Rough figures, taken from calculations and perturbed at random

{"formula": "wurtzite GaN", "case": "Sb_{i} migration, 1- charge state", "xc": "approximate r²SCAN", "remark": "In r2SCAN a form with the displaced host atom further from the guest, or the host further rearranged, lies up to 0.3 eV below the lowest compact form", "migration barrier (within the (0 0 1) plane) [eV]": 2.29}
{"formula": "hexagonal BN", "case": "S_{i} migration, neutral charge state", "xc": "approximate HSE", "migration barrier (within the (0 0 1) plane) [eV]": 0.53}
{"formula": "wurtzite BeO", "case": "diffusion of oxygen-site nitrogen via oxygen vacancies, 1+ charge state", "xc": "approximate HSE", "migration barrier (within the (0 0 1) plane) [eV]": 2.35}
{"formula": "tetragonal ZrO2", "case": "H_{i} migration, 1+ charge state", "xc": "approximate r²SCAN", "migration barrier (in all three dimensions) [eV]": 0.88}
{"formula": "α-quartz GeO2", "case": "Zr_{i} migration, 4+ charge state", "xc": "approximate HSE", "migration barrier (along [0 0 1]) [eV]": 0.83}
{"formula": "zincblende ZnTe", "case": "diffusion of zinc-site copper via zinc vacancies, 3- charge state", "xc": "approximate HSE", "remark": "The guest and the vacancy have formal charges of one sign, so they may repel, and be kept together only by the definition", "migration barrier (in all three dimensions) [eV]": 1.18}
{"formula": "YOF", "sg": "R-3m", "case": "Pt migration by the interstitial mechanism, rhombohedral, charge +2", "xc": "approximate r²SCAN", "remark": "In r2SCAN the search met a form with two or more host atoms on other elements' sites, 2.5 eV under the path's top; The r2SCAN search in 96 sites also met a path whose top is at only about 2.0 eV", "migration barrier (within the (0 0 1) plane) [eV]": 2.54}
{"formula": "orthorhombic YF3", "case": "Cu_{i} migration, 2+ charge state, unpaired electrons: 1", "xc": "approximate r²SCAN", "migration barrier (along [0 1 0]) [eV]": 1.34}
{"formula": "bcc Nb", "case": "diffusion of niobium-site tin via niobium vacancies", "xc": "approximate r²SCAN", "migration barrier (in all three dimensions) [eV]": 0.75}
{"formula": "bixbyite Y2O3", "case": "H_{i} migration, 1+ charge state", "xc": "approximate r²SCAN", "migration barrier (in all three dimensions) [eV]": 0.5}
{"formula": "corundum Al2O3", "case": "Fe_{i} migration, 3+ charge state, unpaired electrons: 1", "xc": "approximate r²SCAN", "remark": "1 of the search's elastic bands or relaxations gave no result, which could hide a lower path; If the spin changes on the way, to 3 unpaired electrons, the barrier in r2SCAN in the smaller cell could be as low as 3.35 eV; If the spin changes on the way, to 5 unpaired electrons, the barrier in r2SCAN could be as low as 2.87 eV; In HSE06 the form with 5 unpaired electrons is 0.38 eV lower, and its own barrier is 2.80 eV", "migration barrier (along [0 0 1]) [eV]": 3.55}
{"formula": "wurtzite ZnO", "case": "As_{i} migration, 3+ charge state", "xc": "approximate HSE", "remark": "In r2SCAN a form with the displaced host atom further from the guest, or the host further rearranged, lies up to 0.4 eV below the lowest compact form", "migration barrier (within the (0 0 1) plane) [eV]": 1.44}
{"formula": "zincblende AlAs", "case": "Au_{i} migration, 1+ charge state", "xc": "approximate r²SCAN", "migration barrier (in all three dimensions) [eV]": 0.21}
{"formula": "rocksalt MgO", "case": "S_{i} migration, 2+ charge state", "xc": "approximate HSE", "migration barrier (within the (1 1 1) plane) [eV]": 0.93}
{"formula": "Co", "sg": "P63/mmc", "case": "Mg migration by the vacancy mechanism, hcp, on Co's site, paired with a vacancy of Co", "xc": "approximate r²SCAN", "migration barrier (in all three dimensions) [eV]": 0.86}